Machine-learning estimates, not calculations

Task: estimate the estimated HSE06 result for a vacancy of O next to interstitial Be in monoclinic HfO2 (remark: shallow levels aren't counted).
Answer: energy of the 0/-1 transition above the valence band top 5.09 eV